Surrogate-model predictions

With ML-estimated r2SCAN+rVV10, we obtain for Ta3AlC2(0001) (P6_3/mmc) covered by TiGa3(001) (I4/mmm) a work of separation per unit area of 4.49 J/m^2.